At the ML-r2SCAN meta-GGA level, the (0 0 1) facet of tetragonal N3NaY3 (#123) shows a work function of 2.82 eV.

According to ML-r2SCAN meta-GGA, the (111) surface of Be (Fmm2) has a work function of 4.98 eV.